# Output of a DFT surrogate for known or invented materials

ML-r2SCAN+rVV10 run on 1L-MoSSe (S side down) supported on indium (101) finished: rigid work of separation = 0.49 J m-2
ML-r2SCAN+rVV10 run on rhombohedral Li₂F₅ (space group R3̄m) finished: bulk modulus B = 46.2 GPa
ML-r2SCAN meta-GGA run on tetragonal Ba₃BN₃ (space group P4/mmm) finished: average linear thermal expansivity at room temperature = 15.8 ×10⁻⁶ K⁻¹
ML-G0W0 with spin-orbit coupling run on rhombohedral Mg₂(O₂)₃ (space group R3̄c) finished: predicted E_gap = 6.78 eV
ML-r2SCAN meta-GGA run on tetragonal Ta₄Mo₃Mn (space group P4/mmm) finished: rigidity modulus = 90 GPa
ML-r2SCAN with HSE06 band edges run on Sr3Zr4Sn2O13 (space group P-1), Sr on Sn's site, in the growth that favours it most (remark: further charges may be stable) finished: formation energy for EF in the middle of the band gap = 0.46 eV
ML-r2SCAN+rVV10 run on two-layer WAg₂Se₄ (remark: this method failed a lab check) finished: work of adhesion = 0.280 J m-2
ML-r2SCAN with HSE06's shift run on amorphous As27Ge21Se52 (remark: a learned potential made the glass; this method failed a lab check) finished: predicted Tauc gap = 1.41 eV
ML-r2SCAN meta-GGA run on Zr₃Ir/zinc sulfide (001) metal-semiconductor junction finished: energy per unit interface area = -0.66 J m-2
ML-r2SCAN+D3 run on amorphous Ga27Se61Te12 (remark: a learned potential made the glass) finished: formation energy per atom = -0.34 eV per atom
ML-r2SCAN meta-GGA run on monoclinic BeTlPd₂Se₄ (space group Pm) finished: bulk modulus B = 46.2 GPa
ML-r2SCAN+rVV10 with HSE06 band edges run on aluminum phosphide (110) with a δ-NbN (100) overlayer (remark: this method failed a lab check) finished: barrier height ΦBn = 0.86 eV
ML-HSE06 hybrid DFT run on Ti2Rh2BiSb (space group Pm) finished: predicted E_gap = 1.34 eV
ML-r2SCAN meta-GGA run on cubic TiB₁₂(331) surface (space group Fm3̄m) finished: surface energy per unit area = 2.59 J m-2
ML-r2SCAN meta-GGA run on cubic KCl (space group Fm3̄m) finished: electron band mass = 0.44 m₀
ML-r2SCAN meta-GGA run on trigonal SrCd₅P₄ (space group P3̄m1) finished: predicted E_gap = 0.62 eV
ML-r2SCAN+rVV10 run on monoclinic PbSn₂GeTe₄ (space group Pm) finished: electron band mass = 0.227 m₀
ML-r2SCAN meta-GGA run on YIr(CN)4 (space group I4/m) finished: rigidity modulus = 15.5 GPa
ML-r2SCAN+U run on Bi2NiO5 (space group C2/c) finished: predicted E_gap = 0.27 eV
ML-r2SCAN+rVV10 run on ruthenium diarsenide (101)/boron phosphate (100) stack (remark: this method failed a lab check) finished: interfacial work of separation = 0.30 J m-2
ML-r2SCAN meta-GGA run on a-Ti₀.₇₂Al₀.₂₈O₁.₁₇N₀.₄₆ (remark: a learned potential made the glass) finished: static dielectric constant ε0 = 25.8
ML-r2SCAN+rVV10 with HSE06 band edges run on AlGaAs₂ (100) [zincblende (110)] deposited on Gd₃BiO₃ (201̄) (remark: 4f levels left out) finished: VBO (AlGaAs₂ relative to Gd₃BiO₃) = -1.36 eV
ML-r2SCAN+rVV10 run on a-SiO₂–P₂O₅–Y₂O₃ (91.9 mol% SiO₂, 4.3 mol% P₂O₅, 3.8 mol% Y₂O₃) (remark: a learned potential made the glass) finished: ρ = 2.43 g/cm³
an ML model of a dielectric-dependent hybrid + SOC run on BiAl₀.₂₅Sc₀.₇₅O₃/yttrium indium oxide heterojunction on NaTaO₃(001) (remark: this method failed a lab check) finished: CBO (YInO₃ relative to BiAl₀.₂₅Sc₀.₇₅O₃) = 0.85 eV